Estimates from a network trained on simulations for real and hypothetical materials

ML-r²SCANh predicts that Sr2TeSe5 (P21212) (remark: without LO-TO splitting) has a maximum zone-center phonon frequency (no LO-TO splitting) of 231 1/cm.
ML-r²SCAN+rVV10 with HSE06 band edges predicts that Te vacancy in Cs4MgTi2ZnTe8 (P21) (in the growth that favours it most) (remark: further charges may be stable) has a formation energy with the Fermi level at midgap of 1.7 eV.
ML-r²SCAN+rVV10 gives Cd14SnTe16 (Cm) an εs of 11.
ML-DFT-r2SCAN predicts that the (110) surface of Hf4PtSi5 (P42/nmc) has a work function of 4.2 eV.
ML-r²SCAN+rVV10 predicts that Cd3ZnTe4 (P-43m) has a CBM effective mass of 0.11 m0.
ML-r²SCAN+rVV10 gives FrK4Cl5 (Immm) a CBM effective mass of 0.4 m0.
ML-r²SCAN+rVV10 gives a-Si93N7 (density 2.402 g/cm³) (remark: a learned potential made the glass) an elastic modulus (E) of 123 GPa.
ML-r²SCAN+U gives Rb2AsF8 (I4/mmm) an estimated Eg of 2.5 eV.
ML-DFT-r2SCAN gives a V3Pt electrode on a-ZrO2 (remark: a learned potential made the glass; this method failed a lab check) an effective work function of 4.1 eV.
ML-DFT-r2SCAN gives a neutral Si vacancy defect (VSi) in RaSi4O9 (P321) (Si-rich) an energy of formation of 13.0 eV.
ML-DFT-r2SCAN predicts that Co63Fe13Ga6B18 amorphous alloy (remark: a learned potential made the glass) has a formation energy of 0.0 eV/atom.
ML-DFT-HSE06 predicts that amorphous Al54Si30Sc16 oxide (remark: a learned potential made the glass) has an estimated energy gap including band tails of 5.6 eV.